{"formula": "Sr0.5Ba0.5TiO3/SrHfO3 heterojunction, (001) orientation, at the in-plane lattice constant of KTa0.25Nb0.75O3", "xc": "an ML model of a dielectric-dependent hybrid + spin-orbit coupling", "remark": "this method failed a lab check", "conduction band offset of SrHfO3 with respect to Ba0.5Sr0.5TiO3 [eV]": 2.32}
{"formula": "SrSnO3/KNb0.5Ta0.5O3 heterojunction, (001) orientation, at the in-plane lattice constant of LaAlO3", "xc": "an ML model of a dielectric-dependent hybrid + spin-orbit coupling", "remark": "this method failed a lab check", "conduction band offset of KTa0.5Nb0.5O3 with respect to SrSnO3 [eV]": -1.07}
{"formula": "AgTaO3/KNbO3 heterojunction, (001) orientation, at the in-plane lattice constant of Ba0.5Pb0.5TiO3", "xc": "an ML model of a dielectric-dependent hybrid + spin-orbit coupling", "remark": "this method failed a lab check", "conduction band offset of KNbO3 with respect to AgTaO3 [eV]": -0.81}
{"formula": "β-In0.5Al0.5GaO3/β-Al0.25In0.25Ga1.5O3 heterojunction, (−201) orientation, at the in-plane lattice constant of β-Al0.5In0.25Ga1.25O3", "xc": "an ML model of a dielectric-dependent hybrid + spin-orbit coupling", "remark": "this method failed a lab check", "conduction band offset of β-Al0.25In0.25Ga1.5O3 with respect to β-Al0.5In0.5GaO3 [eV]": -0.02}